Surrogate-model predictions

With surrogate r²SCAN+rVV10, we obtain for the L12 Ni$_3$Si(111)/cubic Nb$_3$Sn(111) interface a W$_{sep}$ of 3.76 J/m2.
With surrogate r²SCAN+rVV10, we obtain for the L12 PaIr$_3$(100)/hexagonal SrAg$_5$(0001) interface a W$_{sep}$ of 3.14 J/m2.
Calculations on the A15 W(100)/hexagonal AuSn(10$\bar{1}$1) interface with surrogate r²SCAN+rVV10 yield a W$_{sep}$ of 3.15 J/m2.
Calculations on the cubic LaNi$_2$(100)/hexagonal AlN(11$\bar{2}$0) interface with surrogate r²SCAN+rVV10 (remark: this method failed a lab check: work of separation) yield a W$_{sep}$ of 2.28 J/m2.